Estimates from a network trained on simulations for possibly hypothetical materials (not calculations):

formula	method	remark	result
LaSi/AlN(000-1) Schottky contact	ML-DFT-r2SCAN	-	γ<sub>int</sub> 1.65 J/m^2
amorphous La<sub>0.54</sub>Si<sub>0.46</sub>O<sub>0.865</sub>N<sub>0.577</sub>	ML-DFT-HSE06	a learned potential made the glass	estimated band gap including tail states 3.89 eV